Estimates for ideal, clean interfaces

1. rock-salt TbAs(100) on a trigonal CaMg<sub>2</sub>N<sub>2</sub>(0001) substrate: surrogate r2SCAN+rVV10 (remark: this method failed a lab check: work of separation) work of separation W<sub>sep</sub> 0.86 J m⁻²